Task: estimate the ML-r2SCAN meta-GGA result for an amorphous SiO2–HfO2 dielectric stack incorporating a layer of Sm–Ag–O with cation fractions of 75% Sm and 25% Ag (remark: a learned potential made the glass; this method failed a lab check; the HfO2 is largely crystalline).
Answer: gate threshold voltage shift -0.740 V

Task: estimate the ML-r2SCAN meta-GGA result for an amorphous SiO2–HfO2 dielectric stack incorporating a layer of Sn–Gd–O with cation fractions of 75% Sn and 25% Gd (remark: a learned potential made the glass; this method failed a lab check; the HfO2 is largely crystalline).
Answer: gate threshold voltage shift -0.120 V